{"compound": "NaAlTe2", "space_group": "P21/m", "method": "ML-r²SCAN", "isotope-pure κph at room temperature, averaged over directions (BTE, r2SCAN) [W/(m K)]": 0.8}
{"compound": "In4O7Sn", "space_group": "Pc", "system": "absolute temperature 300 K", "method": "ML-r²SCAN", "lattice contribution to thermal conductivity in the isotopically pure limit [W/(m K)]": 2.7}
{"compound": "Cs2H6Pt", "space_group": "Fm-3m", "system": "temperature: 300", "method": "ML-r²SCAN", "isotope-pure κph at room temperature, averaged over directions (BTE, r2SCAN) [W/(m K)]": 2.2}
{"compound": "LiInTe2", "space_group": "I-42d", "method": "ML-r2SCAN+rVV10", "isotope-pure κph at room temperature, averaged over directions (BTE, r2SCAN) [W/(m K)]": 4}